Crystal  Symmetry  Case  Method  Remark  Result
La4Rh3 on AlGaN2(0001)  -  -  ML-r²SCAN  -  specific interfacial energy 0.74 J/m2
Sr3ScAs3  Pmmn  -  ML-r²SCAN  -  isotopically pure average lattice thermal conductivity at 300 K (r2SCAN, BTE) 1.88 W m-1 K-1
Ag1 F7 Mn1 Sn1 Tl1  P1̄, no. 2  -  ML-r2SCAN+U  -  estimated band gap Eg 2.66 eV
a-SiO₂/a-HfO₂ heterostructure with a ternary oxide interlayer of 50 cation% Li and 50 cation% V  -  -  ML-r²SCAN  a learned potential made the glass; this method failed a lab check; the HfO2 is largely crystalline  ΔVth -0.723 V
AlGaP (Al content 56.25%)/In₀.₁₂₅Al₀.₀₆₂₅Ga₀.₈₁₂₅As heterojunction on a (001) In₀.₅₅₅Ga₀.₄₄₅As substrate  -  -  ML-HSE06 + SOC  this method failed a lab check  conduction band offset ΔEc (positive if lower in Al₀.₅₆₂₅Ga₀.₄₃₇₅P) -0.16 eV
Fe1 Ru1 Y1(001) slab  Imma, no. 74  -  ML-r²SCAN  -  γ_surf 1.83 J/m2
Pb2GeBr6  P-31m  interstitial Pb  ML-HSE06  further charges may be stable  (0/-) acceptor level above the valence band 2.38 eV
Ba2 Fe1 Sb2  Ibam, no. 72  -  ML-HSE06  -  estimated band gap Eg 0.86 eV
In₀.₆₂₅Al₀.₀₆₂₅Ga₀.₃₁₂₅As/Zn₀.₄₃₇₅Cd₀.₃₁₂₅Hg₀.₂₅Se₀.₅₆₂₅Te₀.₄₃₇₅ heterojunction on a (001) In₀.₆₂₅Al₀.₃₇₅As substrate  -  -  ML-HSE06 + SOC  this method failed a lab check  conduction band offset ΔEc (positive if lower in In₀.₆₂₅Al₀.₀₆₂₅Ga₀.₃₁₂₅As) 0.23 eV
Mg3W on amorphous ZrO2  -  -  ML-r²SCAN  a learned potential made the glass; this method failed a lab check  effective work function (EWF) 3.54 eV
Ge1 O3 Y1  C2/m, no. 12  -  ML-HSE06  -  high-frequency dielectric constant 3.76
Al1 O3 Y1(110) slab  Pnma, no. 62  from the bulk band edges  ML-r²SCAN  -  ionization potential 7.00 eV
amorphous In34Mg28W23Sn15 oxide  -  -  ML-r2SCAN+rVV10  a learned potential made the glass  ΔEf -2.19 eV per atom
Ag1 Cs1 S5 Sn2  P1, no. 1  -  ML-r²SCAN  -  electron effective mass 0.42 mₑ
tetragonal CuMnAs(001)/rhombohedral Ga₂O₃(101̄1), lattice match 3  -  -  ML-r2SCAN+rVV10  this method failed a lab check  separation work 1.81 J/m2
Ba2 Ga1 Ni1  P2₁/m, no. 11  -  ML-r²SCAN  -  free-carrier plasma frequency 2.44 eV
K2 Pt1 Se2  Cmc2₁, no. 36  -  ML-r²SCAN  -  ε(0) 9.0
NbPd₃ in contact with Si(111), with segregated Sc  -  -  ML-r²SCAN  -  specific interfacial energy -0.45 J/m2
amorphous As57Te43  -  -  ML-HSE06  a learned potential made the glass  estimated bandgap without tail states 1.37 eV
K2Cr3Ni7Cl22  Cm  -  ML-r2SCAN+U  -  estimated band gap Eg 0.96 eV
ordered CdTe₀.₂₅Se₀.₇₅(112̄0) slab  P3m1, no. 156  -  ML-r²SCAN  -  ionization potential 5.68 eV
Ag1 La1 Rh2(101̄7) slab  R3̄m, no. 166  -  ML-PBEsol  -  E_vac − EF 3.44 eV
K4GeSiSe6  P1  -  ML-r2SCAN+rVV10  without LO-TO splitting  highest-frequency Γ mode without LO–TO splitting 432 cm⁻¹
Al4In8As3N9  P2/c  Ge on Al's site, in the growth that favours it most  ML-r2SCAN with HSE06 band edges  further charges may be stable  formation energy (EF = Eg/2) -0.06 eV
trigonal MgCl₂(0001)/tetragonal AgLaOS(001)  -  -  ML-r2SCAN+rVV10  this method failed a lab check  separation work 0.33 J/m2
Zr2TiTe6  C2/m  -  ML-r2SCAN+rVV10  -  estimated band gap Eg 0.00 eV
Li3Ir2H9  P63/mmc  -  ML-r²SCAN  without LO-TO splitting  highest-frequency Γ mode without LO–TO splitting 2296 cm⁻¹
B2 Nb1 Ni1(110) slab  Pnma, no. 62  -  ML-r²SCAN  -  γ_surf 2.91 J/m2
In₀.₅Ga₀.₅As₀.₉₃₇₅Sb₀.₀₆₂₅/GaAs heterojunction on a (001) InP substrate  -  -  ML-HSE06 + SOC  this method failed a lab check  valence band offset ΔEv (positive if lower in GaAs) -0.08 eV
Os2TaSi  Fm-3m  (331) surface  ML-r²SCAN  -  E_vac − EF 4.71 eV
SrSnO₃/BiInO₃ heterojunction on a (001) PrScO₃ substrate  -  -  an ML model of a dielectric-dependent hybrid + SOC  this method failed a lab check  conduction band offset ΔEc (positive if lower in SrSnO₃) 0.62 eV
Ba2 Ga10 La3 Pd3  I4̄3m, no. 217  -  ML-r²SCAN  -  shear modulus 36.1 GPa